These calculated values have been blurred a little, so none is exact

A S-for-O substitution (SO) in quartz (SiO2) (P3_221) was studied in approximate HSE06 (remark: at or just beyond a band edge in HSE06), where its (0/1−) thermodynamic transition level above the valence band edge equals 8.44 eV.

Within approximate HSE06, a pair made of an O-for-N substitution and a vacant N site (ON–VN) in AlN is found to have a binding energy for O_N′ + Va_N′ → (O_N-Va_N)′′ (positive means attraction) of 1.76 eV.

Within approximate HSE06, a pair made of an Al-for-B substitution and a B antisite on the N site (AlB–BN) in h-BN (P6_3/mmc) is found to have a binding energy for Al_B^{×} + B_N^{×} → (Al_B-B_N)^{×} (positive means attraction) of 0.76 eV.

A pair made of a N-for-O substitution and a Ti-for-Zr substitution (NO–TiZr) in monoclinic ZrO2 was studied in approximate HSE06, where its (1−/2−) thermodynamic transition level below the conduction band edge equals 0.44 eV.

Within approximate HSE06, Si hopping between interstitial positions in GaN (+4 charge state) (remark: In r2SCAN another form that isn't compact lies up to 0.1 eV below the one that the barrier counts from) is found to have a migration energy barrier Em parallel to the (0 0 1) plane of 1.82 eV.

Within approximate r2SCAN, Ga hopping between interstitial positions in anatase TiO2 (I4_1/amd) (+3 charge state) is found to have a 3D migration barrier of 0.51 eV.

A pair made of a N-for-Se substitution and a N-for-Se substitution (NSe–NSe) in 2H-WSe2 was studied in approximate HSE06, where its binding energy for Fermi energy at the valence band edge (positive means attraction) equals 0.17 eV.

Within approximate r2SCAN, O hopping between interstitial positions in Nb is found to have a 3D migration barrier of 0.7 eV.

Within approximate HSE06, a pair made of a Ga-for-Zn substitution and a Mg-for-Zn substitution (GaZn–MgZn) in ZnO is found to have a binding energy for neutral defects (positive means attraction) of -0.23 eV.

A pair made of a S-for-O substitution and a Zr-for-Ga substitution (SO–ZrGa) in β-Ga2O3 (C2/m) was studied in approximate HSE06, where its (3+/1+) thermodynamic transition level below the conduction band edge equals 3.36 eV.

Within approximate HSE06, a pair made of a substitutional Al atom and a substitutional Al atom (AlGe–AlGe) in Ge is found to have a binding energy for Al_Ge′ + Al_Ge′ + h⁺ → (Al_Ge-Al_Ge)′ (positive means attraction) of -0.51 eV.

Within approximate HSE06, vanadium (V, which isn't a vacancy) on Si's site next to a vacancy of C in 4H-SiC (P63mc) is found to have a binding energy for vanadium_Si^{×} + Va_C^{•} → (vanadium_Si-Va_C)^{•} (positive means attraction) of 1.81 eV.

Within approximate r2SCAN, vacancy-mediated Mg diffusion on the Hf sublattice in polar orthorhombic HfO2 (Pca2_1) (-6 charge state) (remark: The guest and the vacancy have formal charges of one sign, so they may repel, and be kept together only by the definition) is found to have a migration barrier along [0 0 1] of 2.27 eV.

Ga on As's site next to Sn on Ga's site in zinc-blende GaAs (F-43m) was studied in approximate HSE06 (remark: Ga_As–Sn_Ga(+1) can rearrange into a lower defect; Ga_As–Sn_Ga(0) can rearrange into a lower defect), where its (1+/0) thermodynamic transition level above the valence band edge equals 0.31 eV.

A pair made of a F-for-O substitution and an Y-for-Hf substitution (FO–YHf) in HfZrO4 (Pc) (ordered alloy) was studied in approximate HSE06, where its binding energy for Fermi energy at the conduction band edge (positive means attraction) equals -0.08 eV.

Within approximate HSE06, H hopping between interstitial positions in AlAs (+1 charge state) is found to have a 3D migration barrier of 0.44 eV.